Properties predicted by machine learning for materials that may not exist (not simulated directly):

Calculations on C$_8$H$_{12}$CdN$_2$O$_2$ (space group C2/c, no. 15) with ML-r²SCAN+rVV10 shifted to the HSE06 gap yield an absorption coefficient at 589 nm from direct transitions of 0.0 per μm.
With ML-r²SCAN shifted to the HSE06 gap, we obtain for Cs$_2$MnS$_2$O$_6$ (space group R-3m, no. 166) an absorption coefficient at 589 nm from direct transitions of 0.0 per μm.